Estimated by a model fitted to DFT

Within estimated HSE06, Se on O's site next to interstitial Hf in monoclinic HfO2 in P21/c (remark: shallow levels aren't counted) is found to have a transition level below conduction band (+8/+6) of 5.3 eV.